None of the values below was calculated or measured; each is a machine-learned estimate of what the named method would yield. Some random noise has been added.

Estimated stepwise interstitial binding energy for one S atom in an interstitial position attached to the vacancy-centred In3V cluster in silicon (remark: all defects neutral) (ML-HSE06): about 4.6 eV.
For a system consisting of the 1NN complex of a single Nb interstitial with Cu substituting for Si in SiGe, the ML-HSE06 neutral-state binding energy is about 2.4 eV.
Within ML-r2SCAN+rVV10, the relaxed work of separation (impurity left on the energetically preferred surface) for Rh(111) deposited over 9.6 atoms of O per square nanometre on MgO(110) (rock salt structure) (remark: this method failed a lab check: a work of adhesion's change between two substrates) comes to 1.45 J/m².
Method: ML-r2SCAN+rVV10; property: work of separation (relaxed, with the impurity staying on whichever surface gives the lower energy); structure: CoAl(110)/Ta-ended TaN(10-11) (tungsten carbide structure) with 1.2e15 atoms/cm² of Cl between film and substrate (remark: this method has passed no lab check, and failed one on pairs that react); value: 1.6 J/m2.
Here the pair stabilization energy (energy saved by combining two neutral defects into a neutral complex) for Te on the O sublattice and Bi substituting for O in adjacent positions in the HfO2 (P21/c) lattice is given by ML-HSE06 as 1.0 eV.
Evaluating the neutral binding energy (referenced to the two isolated neutral defects, positive if pairing is favoured) for the Zn interstitial paired with Cl on the P sublattice at nearest-neighbour distance in zinc-blende InP with ML-HSE06 gives 0.60 eV.
With the ML-r2SCAN functional, the relaxed film-substrate work of separation for TiN(001) on FeSi-type CoSi(110) with Mg at 1.8 atoms per nm² between them (remark: not checked against measurements) works out to 0.9 J/m2.
Q: What is the ML-r2SCAN+rVV10 work of separation (relaxed separated slabs minus the joined interface, per unit area, with the impurity on its preferred side) for Ir(111) on quartz-type GeO2(0001) with 11.9 atoms of H per square nanometre where the two meet (remark: this method failed a lab check: a work of adhesion's change between two substrates)? A: 0.44 J/m2.
Note on an interstitial F atom bound to the vacancy-dopant cluster N4V in germanium: capture energy (drop in energy on adding one neutral interstitial to the neutral cluster) with ML-HSE06 is 1.6 eV.
Here the relaxed work of separation (cost per unit area of detaching the film, with the impurity on the more favourable face) for ζ-Fe2N-type W2C(111) coated with Tl(0001), with Mg at an areal density of 13.6 nm^-2 at the boundary (remark: not checked against measurements) is given by ML-r2SCAN as about 1.3 J/m².
For S occupying one Ge site with Fe on the Si sublattice as its nearest neighbour in SiGe (F-43m), we find the ML-HSE06 binding energy (energy released when two neutral defects form a neutral pair) to be 2.40 eV.
In the case of the Er/Si(001) interface with interstitial Ta (remark: an idealized interface), the segregation energy (minimum dopant energy over interface sites minus its energy within the semiconductor) from ML-r2SCAN is -1.8 eV.
The ML-r2SCAN+rVV10 number for the relaxed adhesion energy (work per area to split the interface, minimized over which surface keeps the impurity) of the Pd(001)/ZrO2(-111) (baddeleyite structure) interface with 1.0e15 atoms/cm² of C (remark: this method failed a lab check: a work of adhesion's change between two substrates) is 0.7 J/m².
For the interface segregation energy (lowest-energy interface site minus semiconductor bulk site) for NiSi2 on Si(110) with the C interstitial at the interface (remark: an idealized interface), the ML-r2SCAN value is about -1.7 eV.
For V3Pt on Si(111) with Ga at a site normally held by Si at the interface (remark: an idealized interface), the segregation energy (energy change on moving the dopant from inside the semiconductor to its most stable interface site) at the ML-r2SCAN level of theory is -0.77 eV.
This section concerns Bi at a site normally held by Si located at the SiGe(110)/Nb3Au2 boundary (remark: an idealized interface), whose bulk-to-interface transfer energy (dopant energy at the best interface site minus that in the semiconductor) in ML-r2SCAN is -1.1 eV.
This section concerns the Ag(001)/baddeleyite-type ZrO2(-111) junction incorporating 2.3e14 atoms/cm² of Si (remark: this method failed a lab check: a work of adhesion's change between two substrates), whose work of adhesion (energy per area to part the interface into relaxed surfaces, leaving the impurity where the energy is lower) in ML-r2SCAN+rVV10 is about 0.81 J/m².
